Rough figures, taken from calculations and perturbed at random

When the (Hᵢ–Y_Hf) defect complex in polar orthorhombic hafnium(IV) oxide (space group Pca2₁, No. 29) is calculated with approximate HSE06, the E_b (Fermi level at the conduction band minimum, positive if bound) is 0.34 eV.

We ran approximate HSE06 on Al on Si's site next to Al on Si's site in 4H-SiC (space group P63mc) and found that its ε(0/−) − E_v is -0.19 eV.